Surrogate-model predictions

Within ML-predicted r2SCAN, vacancy-assisted Ca on Pt sites (with V_Pt) in Pt (fcc) is found to have a long-range migration barrier of 1.66 eV.